The numbers that follow are not calculations or measurements: all are machine-learned estimates of what the specified method would give. Some random noise has been added.

In estimated HSE06, the binding energy (positive if they attract) (between neutral defects) associated with Li on B's site next to Si on N's site in BN (F-43m) is about 4.9 eV.
Applied to Os(0001) on delafossite-structured PdCoO2(01-12) with 5.8 Mn atoms per square nanometre trapped beneath the film (remark: this method has passed no lab check, and failed one on pairs that react), estimated r2SCAN+rVV10 gives the work of separation as 2.6 J/m2.
For the E_bind (neutral pair from neutral constituents, positive if bound) of Co on Zn's site next to interstitial Cu in zinc-blende ZnSe (F-43m), estimated HSE06 yields 1.05 eV.
The short answer is that the estimated HSE06 E_bind (neutral defects, > 0 is attractive) for a Nb-on-Zr substitution next to a P-on-O substitution (Nb_Zr–P_O) in monoclinic zirconium(IV) oxide is 2.5 eV.
If you need the association energy (positive means attraction) for neutral defects for Pt_Ce–Mo_i in ceria (CeO2) (Fm-3m), estimated HSE06 gives 3.19 eV.
Method: estimated HSE06; property: total neutral-cluster binding energy; structure: a monovacancy with one Mg and three Sb substituted in its first shell in α-Ge; value: 6.02 eV.
The estimated HSE06 functional places the complex binding energy for neutral defects (positive if bound) for a vacancy on the lanthanum sublattice neighboring tantalum on the lanthanum site (V$_{\mathrm{La}}$–Ta$_{\mathrm{La}}$) in A-La$_2$O$_3$ at about 4.7 eV.
Estimated HSE06 | the V_C–Na_i complex in zinc-blende SiC | binding energy Eb (positive = bound) for neutral pair from neutral constituents | 3.5 eV
Estimated HSE06 predicts the total binding energy (fully separated minus clustered, neutral charge states throughout) for the InB3V cluster in silicon to be 3.03 eV.
The estimated r2SCAN+rVV10 relaxed work of separation for C40-structured TaSi2(10-11) coated with Tl(0001), with 1.4e15 atoms/cm² of Cr at the boundary (remark: this method has passed no lab check, and failed one on pairs that react) is 1.8 J/m2.
In the estimated r²SCAN description of one Ru atom in an interstitial position at the junction of Nb and Si(001) (remark: an idealized interface), the interface segregation energy (referenced to the dopant inside the semiconductor, negative if the best interface site attracts it) is about -2.36 eV.
The interfacial segregation energy for the Nb3Pt (relaxed from COD 1538015)/Si(110) interface with the As-on-Si substitution (remark: an idealized interface), according to estimated r²SCAN, is about -0.9 eV.
The table lists the estimated HSE06 complex binding energy (sum of the two neutral formation energies minus that of the neutral pair) for O occupying one Mo site next to the Cu adatom in ML MoTe2 as about 1.7 eV.
Our estimated r²SCAN estimate of the bulk-to-interface segregation energy for Be occupying one Ge site at the interface between Sr (fcc) and Ge(001) (remark: an idealized interface) is -1.2 eV.
We consider the NbPtSi/Ge(001) interface with the Bi-on-Ge substitution (remark: an idealized interface), for which the estimated r²SCAN segregation energy (final minus initial energy as the dopant leaves the semiconductor interior for the best interface site) is -1.8 eV.
Estimated relaxed interfacial work of separation for a film of Cu(111) on Ta-terminated ε-Fe2N-structured Ta2N(0001) with 11.0 atoms/nm² of O at the interface (remark: this method has passed no lab check, and failed one on pairs that react) (estimated r2SCAN+rVV10): 0.75 J/m2.
